ML-r²SCAN+SOC gives InCo3O6 (C2/m) a hole-band spin splitting of 0.0 meV. ML-HSE06 hybrid DFT predicts that Ca2B2Te5 (P212121) has an estimated Eg (with SOC) of 1.9 eV. ML-r²SCAN+rVV10 predicts that La8IrAl2 (C2/m) has a smallest principal plasma frequency of 2.0 eV. ML-HSE06 hybrid DFT predicts that SrCa2W2SO12 (I41/a) has an electronic polarizability αe of 23 Å³ per formula unit. ML-r2SCAN meta-GGA predicts that Sc3GaPd8 (R3m) has a ρ of 8.8 g/cm^3. ML-r2SCAN meta-GGA predicts that Cr6Sb2P (P-62m) has a C33 of 124 GPa. ML-r²SCAN+rVV10 predicts that Cd2Sn4HgTe5S2 (P1) (at 300 K) has a phonon thermal diffusivity of 0.5 mm²/s. ML-r2SCAN meta-GGA predicts that Sc2Ga2O (R-3m) has an atomic volume of 16 Å^3/atom. ML-r2SCAN meta-GGA gives BaCa2(SiO3)2F2 (Cmcm) a B/G ratio of 2.0. ML-r2SCAN meta-GGA predicts that Pr3Pd2Ge3 (P-3) has a reflectance at a wavelength of 650 nm of 48 %. ML-r2SCAN meta-GGA gives cobalt tetraphosphide (P21/c) a reflectance at a wavelength of 633 nm of 41 %. ML-r2SCAN meta-GGA gives LiFeCr4Te4S4 (F-43m) (at 300 K) a volumetric heat capacity at constant volume of 1.7 MJ/(m³ K).